# ML estimates (not first-principles results)

Calculations on DyMg4O(BO3)3 (001) in Cm (from the bulk band edges) with ML-HSE06 (remark: 4f levels left out) yield an ionization potential (IP) of 7.1 eV. Calculations on NaZr6ScS11 in C222 with ML-r²SCAN, quasi-harmonic to first order yield a r²SCAN orientation-averaged coefficient of linear thermal expansion at 300 K of 12 ppm/K. Calculations on amorphous Be0.8Si0.2O2 on 4H-SiC with ML-r²SCAN with hybrid band edges (remark: a learned potential made the glass; this method failed a lab check) yield a conduction band offset ΔE_c (positive if lower in the semiconductor) of 2.4 eV. With ML-r²SCAN+rVV10 with HSE06 band edges, we obtain for monolayer PbI2 on ZrSiS (remark: this method failed a lab check) a Φ_Bn of 0.6 eV.